Estimates, from a fitted model

Columns: ML-estimated fundamental gap [eV]; ML-estimated heat of formation [eV/atom]; ML-estimated bulk modulus [GPa]; ML-estimated isotropic shear modulus [gigapascals]
In0.04Ga0.9As0.96P0.1: 1.42 -0.41 74 44
Cu2MoSe4: 1.34 -0.37 25.6 17
Cs2Ta0.95Nb0.05AgS4: 2.75 -1.18 16.6 7.4
Cs0.3Rb0.7TeI3: 1.46 -0.77 10.9 5.8
KNiBr3: 2.61 -1.24 19.5 9
CaLa2NiO5: 2.67 -3.06 123 66
Ca4Pr3B3I2O12: 4.23 -3.15 77 35
Li2BaSiS4: 4.22 -1.64 44.6 23
KAg5(NbS4)2: 2.29 -0.66 24.0 11
RbNaO: 3.07 -1.31 35.5 16
KNa3Se2O6: 4.85 -1.64 33.3 20
KLi3Se2: 3.57 -1.43 29.1 19
ErCa6GdCo6O18: 1.65 -2.47 158 76
S0.06O0.94: 3.52 0.04 7.7 4.9
RbEr2Sb0.08As0.92S7: 2.40 -1.34 33.5 18
Yb0.03Ta0.97Ag7S6: 1.39 -0.36 49.6 13